{"formula": "Y2TiSi3", "sg": "C2/m", "case": "(100) surface", "xc": "ML-r²SCAN", "vacuum work function [eV]": 3.52}
{"formula": "GdKGeSe₄", "sg": "P2₁", "xc": "ML-r2SCAN+rVV10", "effective hole mass [m₀]": 0.85}
{"formula": "TiGa₂SrO₆", "sg": "C2/c", "xc": "ML-r²SCAN", "average electron effective mass [m₀]": 1.54}
{"formula": "Fe4CoNi8", "sg": "P2/m", "case": "(111) surface", "xc": "an ML model of the study of adsorption in HSE06+D4 (starting from r2SCAN's structures)", "adsorption energy of sulfur from HSE06 with the D4 dispersion correction [eV]": -2.19}
{"formula": "Cu₂GeS₃", "sg": "Cmc2₁", "xc": "ML-r²SCAN", "total (electronic + ionic) dielectric constant": 12.3}
{"formula": "SnGa₄In₂MgN₈", "sg": "P4̄", "case": "neutral N vacancy defect, N-rich", "xc": "ML-r²SCAN", "energy of formation [eV]": 1.55}
{"formula": "Fe₂VSi₂Ge₆", "sg": "C2/m", "xc": "ML-r²SCAN", "remark": "without LO-TO splitting", "top zone-centre optical mode [1/cm]": 409}
{"formula": "AcCsF₄", "sg": "P4/mmm", "case": "Dy on the Ac site", "xc": "ML-r2SCAN with HSE06 band edges", "remark": "further charges may be stable; 4f levels left out", "(0/−) charge transition level above the VBM [eV]": 8.28}
{"formula": "melt-quenched amorphous 76WO₃·24HfO₂", "xc": "ML-r²SCAN", "remark": "a learned potential made the glass", "total dielectric constant (electronic + ionic)": 10.8}
{"formula": "Sr15Ru2O16", "sg": "Cmcm", "xc": "ML-r²SCAN", "predicted electronic band gap [eV]": 0.45}
{"formula": "NASICON-type Zr₂Na₄Ge₃O₁₂", "case": "neutral O vacancy defect, O-rich", "xc": "ML-r²SCAN", "energy of formation [eV]": 3.91}
{"formula": "Ga₂CuPS₂", "sg": "I4̄m2", "xc": "ML-HSE", "predicted electronic band gap [eV]": 1.63}